{"formula": "TlRbC2O4", "sg": "Pmc21", "case": "(010) surface", "xc": "ML-r2SCAN+rVV10", "ionization potential (IP) [eV]": 5.29}